Estimated by a model fitted to DFT

Task: estimate the ML-predicted r2SCAN+rVV10 result for P42/mnm MoO2(100) on P63/mmc MnTe(0001) (remark: this method failed a lab check: work of separation).
Answer: work of separation 0.5 J/m2

Task: estimate the ML-predicted r2SCAN+rVV10 result for Pm-3n V3Si(111) on Fm-3m BaSe(100) (remark: this method failed a lab check: work of separation).
Answer: work of separation 1.1 J/m2

Task: estimate the ML-predicted r2SCAN+rVV10 result for Cmce Bi2TeO6(110) on I4/mcm TlInTe2(110).
Answer: work of separation 0.8 J/m2

Q: What does ML-predicted r2SCAN+rVV10 give for the orthorhombic Pd2B (110)/cubic SnTe (100) interface (remark: this method failed a lab check: work of separation)?
A: The work of separation is 1.4 J/m2.

Task: estimate the ML-predicted r2SCAN+rVV10 result for the orthorhombic AuSn4 (001)/wurtz-stannite Cu2ZnSiS4 (110) interface (remark: this method failed a lab check: work of separation).
Answer: work of separation 0.4 J/m2

Task: estimate the ML-predicted r2SCAN+rVV10 result for the hcp Er (10-10)/monoclinic TaON (100) interface (remark: this method failed a lab check: work of separation).
Answer: work of separation 3.1 J/m2

Task: estimate the ML-predicted r2SCAN+rVV10 result for R-3 Mo3Te4(10-11) on I4/mcm W5Si3(100).
Answer: work of separation 1.5 J/m2

Q: What does ML-predicted r2SCAN+rVV10 give for the cubic FeNi3 (111)/P-AuBr (001) interface (remark: this method failed a lab check: work of separation)?
A: The work of separation is 0.6 J/m2.

Task: estimate the ML-predicted r2SCAN+rVV10 result for the cubic FeNi3 (111)/trigonal Ag2F (10-10) interface.
Answer: work of separation 2 J/m2

Q: What does ML-predicted r2SCAN+rVV10 give for the cubic GaAs (111)A/cubic Ge (111) interface?
A: The work of separation is 1.5 J/m2.

Task: estimate the ML-predicted r2SCAN+rVV10 result for the orthorhombic Ru2Si (001)/fcc Au (100) interface.
Answer: work of separation 2.8 J/m2

Q: What does ML-predicted r2SCAN+rVV10 give for the α-SrUO4 (01-12)/orthorhombic La4O4Se3 (100) interface?
A: The work of separation is 0.7 J/m2.